Machine-learning estimates, not calculations

Formula  Theory  Work of interfacial separation [J m⁻²]
Ho (0001) with a Mo$_2$C (101) overlayer  ML-predicted r²SCAN+rVV10  3.97